Estimated by a model fitted to DFT

Within surrogate r2SCAN+rVV10, the Li(110) [Im3̄m]/Si₂N₂O(110) [Cmc2₁] interface (remark: this method failed a lab check: work of separation) is found to have a separation work of 2.38 J/m².